ML-r²SCAN+rVV10 predicts that I41md NbP(001) with a Fm-3m Li2O(111) overlayer (remark: this method failed a lab check) has a separation work of 1.46 J/m^2.

ML-r²SCAN+rVV10 predicts that Cc Ga2Se3(010) with a Pmmn RuB2(001) overlayer (remark: this method failed a lab check) has a separation work of 1.61 J/m^2.

ML-r²SCAN+rVV10 predicts that Pm-3m AuZn(111) with a R-3 CaSnF6(01-12) overlayer (remark: this method failed a lab check) has a separation work of 0.54 J/m^2.

ML-r²SCAN+rVV10 predicts that P63/mmc BaAgSb(10-10) on P63mc MgTe(10-10) (remark: this method failed a lab check) has a separation work of 0.56 J/m^2.

ML-r²SCAN+rVV10 predicts that P63/mmc Sc2O2S(0001) on P63/mmc V2AlC(0001) (remark: this method failed a lab check) has a separation work of 2.49 J/m^2.

ML-r²SCAN+rVV10 gives I4/mcm Ta5Si3(110) with a P63/mcm Zr5Ge3(10-10) overlayer (remark: this method failed a lab check) a separation work of 4.26 J/m^2.

ML-r²SCAN+rVV10 gives P-31m Ta2N(11-2-1) with a P4/mmm TiAl(101) overlayer (remark: this method failed a lab check) a separation work of 4.01 J/m^2.

ML-r²SCAN+rVV10 predicts that Pm-3m SrTiO3(100) with a P-62m TaN(10-10) overlayer (remark: this method failed a lab check) has a separation work of 2.96 J/m^2.

ML-r²SCAN+rVV10 predicts that I4/mmm In(101) with a P63/mmc AgCoO2(0001) overlayer (remark: this method failed a lab check) has a separation work of 2.36 J/m^2.

ML-r²SCAN+rVV10 predicts that I41/a HfGeO4(112) with a F-43m ZnSe(110) overlayer, lattice match 2 (remark: this method failed a lab check) has a separation work of 0.90 J/m^2.

ML-r²SCAN+rVV10 predicts that I4/mmm Rb2CaH4(001) with a C2/c Ba2ZnO3(001) overlayer (remark: this method failed a lab check) has a separation work of 0.51 J/m^2.

ML-r²SCAN+rVV10 gives Cmcm NiB(010) with a P-3m1 MgO2H2(0001) overlayer (remark: this method failed a lab check) a separation work of 0.46 J/m^2.